README: all listed values are machine-learned estimates of what the stated method would give and should not be cited as calculations or measurements. Some random noise has been added.

At the ML-r2SCAN+rVV10 level, the work of separation (relaxed separated slabs minus the joined interface, per unit area, with the impurity on its preferred side) for the Au(001)-on-rutile-structured GeO₂(100) interface carrying 2.6e14 carbon atoms per square centimetre (remark: this method failed a lab check: a work of adhesion's change between two substrates) is 0.4 J m⁻².
When the complex formed by substitutional C on the O site and substitutional H on the O site (C(O)–H(O)) in sinoite (disilicon dinitride oxide) is treated with ML-HSE, the binding energy (positive if they attract) (between neutral defects) is 0.8 eV.
The ML-r²SCAN value of the interface segregation energy for interstitial gold at the buried interface of Ca-covered Si(110) (remark: an idealized interface) is about -3.6 eV.
Going by ML-r²SCAN, the dopant segregation energy (positive if the dopant prefers the semiconductor interior to every interface site) for the manganese interstitial sitting between the Ta₂B (relaxed from COD 1511330) film and the Si(110) surface (remark: an idealized interface) should be -2.32 eV.
For reference, the ML-HSE association energy (energy cost of separating the pair) for neutral defects for a nearest-neighbor Nb_i–H_Ge pair in diamond-cubic germanium (Fd-3m, no. 227) is 2.3 eV.
With the ML-r²SCAN functional, the solute segregation energy (energy with the dopant at its preferred interface site less that with it in the semiconductor) for Sr on Ge(100) with the chromium interstitial at the interface (remark: an idealized interface) works out to -3.24 eV.
ML-HSE pair binding energy for neutral defects (positive means attraction) for the Zr-Zr pair (Zr_Si–Zr_Si) in Si: about 2.7 eV.
The ML-r²SCAN result for the segregation energy (final minus initial energy as the dopant leaves the semiconductor interior for the best interface site) of interstitial carbon where YGe (CrB type) meets SiGe(100) (remark: an idealized interface) is about -1.98 eV.
[ML-r2SCAN+rVV10] The relaxed work of separation (cost per unit area of detaching the film, with the impurity on the more favourable face) for Sn(100) in contact with C54-structured TiSi₂(001) across an interface containing 6.0 atoms of nitrogen per square nanometre (remark: this method has passed no lab check, and failed one on pairs that react) is about 0.8 J m⁻².
The ML-HSE pairing energy (neutral pair from neutral constituents, energy released on pairing) for a vacancy of Sb next to Se on Sb's site in zinc-blende GaSb (F-43m) is 1.49 eV.
